Output of a DFT surrogate for materials that may not exist:

We ran ML-r2SCAN+rVV10 with HSE06 band edges on orthorhombic PtF₄ (110)/orthorhombic La₂TiO₅ (001) and found that its conduction band offset Ec(PtF₄) − Ec(La₂TiO₅) is -2.5 eV.